Estimated by a model fitted to DFT

## cubic In2O3, Re atom occupying an In site next to a Mn interstitial
ML-predicted HSE06 results
binding energy of the pair in charge state +5: -1.67 eV

## crystalline InGaZnO4, with Ga and Zn ordered in rows, Re on the Zn sublattice next to interstitial F
ML-predicted HSE06 results
remark: shallow levels aren't counted
+3/+2 charge-state transition energy above the VBM: 1.32 eV

## zinc-blende SiGe, Zr on the Ge sublattice paired with one Se atom in place of a host Ge atom at nearest-neighbour distance, an ordered alloy
ML-HSE06 results
binding energy, neutral complex from neutral partners: 0.39 eV

## B4 ZnO, nearest-neighbour configuration of Al occupying one Zn site and interstitial Li
ML-predicted HSE06 results
binding energy of the neutral pair: -0.59 eV

## zinc-blende ZnSe, interstitial K atom in the first coordination shell of Cl occupying one Se site
ML-estimated HSE06 results
binding energy associated with Cl_Se(+1) + K_i(+1) → Cl_Se–K_i(+2): -0.34 eV

## 4H-SiC, Ti_Si-Zn_C pair
surrogate HSE06 results
pair binding energy at total charge 0: 0.98 eV

## wurtzite AlN, Te on N's site next to interstitial N
ML-predicted HSE06 results
complex binding energy with E_F at mid-gap: 1.24 eV

## bulk 2H-MoS2, Nb_Mo-Si_Mo complex
ML-HSE06 results
binding energy (positive if they attract) (Fermi level at the conduction band's bottom): -0.86 eV

## hexagonal La2O3 in P-3m1, La vacancy beside Sc on the La site
ML-estimated HSE06 results
remark: shallow levels aren't counted
charge transition level (-1/-3) below the conduction band minimum: 3.59 eV

## wurtzite GaN, Fe occupying one Ga site directly beside substitutional Mn on the Ga site
ML-predicted HSE06 results
energy released by the reaction Fe_Ga(0) + Mn_Ga(+1) → Fe_Ga–Mn_Ga(+1): 0.28 eV

## zircon-type ZrSiO4, nearest-neighbor pair of an Y atom occupying a Si site and As in place of one Zr atom
estimated HSE06 results
binding energy of the pair in charge state -4: -0.42 eV

## polar orthorhombic HfO2, substitutional Se on the O site adjacent to Si occupying one Hf site
ML-estimated HSE06 results
binding energy (positive if they attract) (between neutral defects): 1.66 eV

## bulk 2H-WS2, Sb in interstitial configuration in the +1 charge state
estimated HSE06 results
activation energy for migration: 1.06 eV

## beta-Ga2O3 in C2/m, Be at a site normally held by Ga immediately neighbouring As at a site normally held by Ga
surrogate HSE06 results
binding energy associated with As_Ga(0) + Be_Ga(-1) → As_Ga–Be_Ga(-1): 0.14 eV

## alpha-quartz GeO2, one Ni atom in an interstitial position with a single Co interstitial as its nearest neighbour
ML-estimated HSE06 results
Fermi-level-dependent binding energy at the conduction band's bottom: 0.58 eV

## rutile SnO2, N at an O site paired with interstitial Cu
estimated HSE06 results
remark: shallow levels aren't counted
E(+4/+2) − E_VBM: 0.16 eV

## diamond cubic Si in Fd-3m, vanadium (V, which isn't a vacancy) on Si's site next to interstitial Ni
ML-estimated HSE06 results
remark: shallow levels aren't counted
acceptor ionization energy (-1/0): 1.03 eV

## 3C-GaP, Zn_Ga-Cu_i pair
ML-predicted HSE06 results
binding energy of the neutral pair: 2.71 eV

## α-quartz SiO2, nearest-neighbour pair of Li on the Si sublattice and a single Ge atom replacing Si
surrogate HSE06 results
binding energy (positive if they attract) (Ge_Si(0) + Li_Si(+1) → Ge_Si–Li_Si(+1)): 0.47 eV

## monoclinic ZrO2, nearest-neighbor pair of sodium at a zirconium site and a Ba_Zr substitution
ML-HSE06 results
remark: shallow levels aren't counted
0/-1 charge-state transition energy above the VBM: 0.84 eV

## germanium, single Ga atom replacing Ge directly beside the Co_Ge substitutional defect
ML-predicted HSE06 results
remark: shallow levels aren't counted
ε(0/-1) referenced to the valence band edge: 0.15 eV

## α-Al2O3 in R-3c, interstitial Be next to interstitial vanadium (V, which isn't a vacancy)
surrogate HSE06 results
binding energy (positive if they attract) (Be_i(0) + vanadium_i(+1) → Be_i–vanadium_i(+1)): 1.49 eV

## zinc-blende CdTe, Ge_Cd substitutional defect in the first coordination shell of a vacancy on the Te sublattice
ML-HSE06 results
energy lowering upon pairing, Ge_Cd(0) + v_Te(+2) → Ge_Cd–v_Te(+2): 0.59 eV

## rhombohedral LaAlO3 in R-3c, Ga on Al's site next to Na on Al's site
ML-HSE06 results
remark: shallow levels aren't counted
+1/0 charge-state transition energy above the VBM: 0.45 eV